These calculated values have been blurred a little, so none is exact

formula & space group & case & method & remark & result \\
\hline
fluorite CaF2 & - & vacancy of Ca next to a vacancy of F & approximate HSE06 & - & pair binding energy for a Fermi level at mid-gap 1.37 eV \\
wurtzite GaN & - & one Al atom in place of a host Ga atom and the Ca-on-Ga substitution on neighbouring sites & approximate HSE06 & - & binding energy (attraction positive) for Al_Ga(0) + Ca_Ga(+1) → Al_Ga–Ca_Ga(+1) -0.03 eV \\
bulk hexagonal BN & - & C on the B sublattice adjacent to a single Be atom replacing B & approximate HSE06 & - & binding energy (attraction positive) for Be_B(-1) + C_B(0) → Be_B–C_B(-1) 0.05 eV \\
diamond cubic Si & Fd-3m & 1NN complex of the Cl interstitial with substitutional Ge on the Si site & approximate HSE06 & - & binding energy associated with Ge_Si(0) + Cl_i(+1) → Ge_Si–Cl_i(+1) -0.09 eV \\
In0.5Ga0.5As, with In and Ga in alternate (001) planes (the real alloy is mostly random) & - & Te at a site normally held by As and the Te-on-As substitution on neighbouring sites & approximate HSE06 & - & energy lowering upon pairing, Te_As(+1) + Te_As(+1) → Te_As–Te_As(+2) -0.14 eV \\
hexagonal La2O3 & - & substitutional Zr on the La site adjacent to a single O interstitial & approximate HSE06 & the host may rearrange around Zr_La–O_i(-3) & binding energy (positive if they attract) (Zr_La(-1) + O_i(-2) → Zr_La–O_i(-3)) 0.64 eV \\
wurtzite AlN & - & V_Al vacancy beside gallium at an aluminum site & approximate HSE06 & Ga_Al–v_Al can rearrange into a lower defect; v_Al can rearrange into a lower defect & binding energy (positive if they attract) (Ga_Al(0) + v_Al(-3) → Ga_Al–v_Al(-3)) -0.38 eV \\
beta-Ga2O3 & - & F_O substitutional defect adjacent to substitutional C on the O site & approximate HSE06 & - & binding energy of the -1 complex 1.66 eV \\
θ-Al2O3 & C2/m & F on O's site next to N on O's site & approximate HSE06 & - & energy released by the reaction F_O(+1) + N_O(+1) → F_O–N_O(+2) -0.82 eV \\
alpha-quartz SiO2 & P3221 & complex of the Zr-on-Si substitution and S on the O sublattice at nearest-neighbour separation & approximate HSE06 & some electrons of S_O–Zr_Si(-2) may be the host's own & binding energy associated with S_O(0) + Zr_Si(-1) + e⁻ → S_O–Zr_Si(-2) 1.63 eV \\
Hf0.5Zr0.5O2 in hafnia's polar orthorhombic form, with Hf and Zr in alternate (001) planes & - & C_O-Sc_Hf pair & approximate HSE06 & the host may rearrange around C_O–Sc_Hf(+3); the host may rearrange around C_O(+4) & binding energy of the complex formed via C_O(+4) + Sc_Hf(-1) → C_O–Sc_Hf(+3) 1.04 eV \\
alpha-SnO & P4/nmm & nearest-neighbor pair of an O vacancy and substitutional Ga on the Sn sublattice & approximate HSE06 & - & pair binding energy (Ga_Sn(-1) + v_O(0) → Ga_Sn–v_O(-1)) 0.14 eV \\
m-HfO2 & - & F on O's site next to a vacancy of Hf & approximate HSE06 & the host may rearrange around F_O–v_Hf(0); the host may rearrange around v_Hf(-1) & energy lowering upon pairing, F_O(+1) + v_Hf(-1) → F_O–v_Hf(0) 1.13 eV \\
diamond-cubic Ge & - & B on Ge's site next to interstitial O & approximate HSE06 & - & binding energy of the neutral pair 1.04 eV \\
rhombohedral perovskite LaAlO3 & - & Sr on La's site next to a vacancy of Al & approximate HSE06 & the host may rearrange around Sr_La–v_Al(0); the host may rearrange around v_Al(+1) & energy lowering upon pairing, Sr_La(-1) + v_Al(+1) → Sr_La–v_Al(0) 1.03 eV \\
crystalline InGaZnO4, with Ga and Zn ordered in rows & - & complex of interstitial oxygen and interstitial oxygen & approximate HSE06 & - & binding energy (positive if they attract) (Fermi level at mid-gap) 0 eV \\